Machine-learning estimates for real and hypothetical materials (not calculations).

We ran ML-r2SCAN+U on CaLuFeZrO₆ (Pc, no. 7) and found that its distance to the next conduction band of its spin is 0.00 eV. We ran ML-r²SCAN on NaLi₂CoF₈ (P2/m, no. 10) and found that its distance to the next conduction band of its spin is 0.12 eV. When NaLiCa₂Mn₂V₄(PO₄)₆ (P1, no. 1) is calculated with ML-r2SCAN+U, the distance to the next conduction band of its spin is 0.17 eV. When OsBr₄ (Cmmm, no. 65) is calculated with ML-r2SCAN+rVV10, the distance to the next conduction band of its spin is 0.02 eV. We ran ML-r2SCAN+rVV10 on MnTeH₄SN₇O₅ (C2/c, no. 15) and found that its distance to the next conduction band of its spin is 0.04 eV. When Cs3Fe3Ni4Se8O34 (P-1) is calculated with ML-r2SCAN+U, the distance to the next conduction band of its spin is 0.02 eV. We ran ML-r2SCAN+U on Li₂CuF₆ (P2₁/c, no. 14) and found that its distance to the next conduction band of its spin is 0.01 eV. When USbSe4 (C2/m) is calculated with ML-r2SCAN+rVV10, the distance to the next conduction band of its spin is 0.04 eV. When MnSn₃O₈ (Cmc2₁, no. 36) is calculated with ML-r2SCAN+U, the distance to the next conduction band of its spin is 0.10 eV. When AlCrAsO₆ (P4₂nm, no. 102) is calculated with ML-r2SCAN+U, the distance to the next conduction band of its spin is 0.01 eV. When BaCuInF₇ (C2/c, no. 15) is calculated with ML-r²SCAN, the distance to the next conduction band of its spin is 0.00 eV. We ran ML-r2SCAN+U on K₂NaMn₃F₁₂ (Cm, no. 8) and found that its distance to the next conduction band of its spin is 0.09 eV. When CsNaIrBr6 (P-31c) is calculated with ML-r2SCAN+U, the distance to the next conduction band of its spin is 0.08 eV. When AlTi3V2(PO4)6 (P1) is calculated with ML-r2SCAN+U, the distance to the next conduction band of its spin is 0.03 eV. We ran ML-r2SCAN+rVV10 on C₁₈H₃₈MgN₁₄Ni (P1̄, no. 2) and found that its distance to the next conduction band of its spin is 0.19 eV. We ran ML-r2SCAN+rVV10 on V2AlS5 (P1) and found that its distance to the next conduction band of its spin is 0.12 eV. We ran ML-r2SCAN+U on Mg₁₆Sc₂FeCu₄O₂₅ (C2/m, no. 12) and found that its distance to the next conduction band of its spin is 0.24 eV. We ran ML-r2SCAN+U on Mn4Cd2Ga2Fe6P12O51 (P1) and found that its distance to the next conduction band of its spin is 0.23 eV. When LiMnBrCl₆ (C2, no. 5) is calculated with ML-r2SCAN+U+rVV10, the distance to the next conduction band of its spin is 0.11 eV. We ran ML-r2SCAN+U on CeAl4O6(OH)2Cl (Cc) and found that its distance to the next conduction band of its spin is 0.01 eV. We ran ML-r2SCAN+U on MgCo2F6 (Pnnm) and found that its distance to the next conduction band of its spin is 0.00 eV. We ran ML-r2SCAN+rVV10 on C₈H₁₂Br₄CuN₆ (P2₁/c, no. 14) and found that its distance to the next conduction band of its spin is 0.00 eV. When Na₂NpBr₄F₂ (C2/m, no. 12) is calculated with ML-r2SCAN+rVV10, the distance to the next conduction band of its spin is 0.04 eV. We ran ML-r²SCAN on Ba2NpTiO6 (Fm-3m) and found that its distance to the next conduction band of its spin is 0.03 eV.